ML estimates for known or invented materials (not calculations).

| Formula | Functional | Interface energy [J/m²] |
|---|---|---|
| Sc3CoC4 deposited on InAs(001) | ML-r²SCAN | -0.3 |
| MoN deposited on diamond(111) | ML-r²SCAN | 0.4 |